# Values estimated by a neural network for possibly hypothetical materials

Calculations on Sr2GeO4 (space group I4/mmm) with ML-r2SCAN+rVV10 yield an estimated bandgap of 3.66 eV.